# Approximate values from a learned model for materials that may not exist (not simulated directly)

Sr5PbGaAs3 [Pnma]; ML-HSE06; estimated VBM–CBM gap 0.5 eV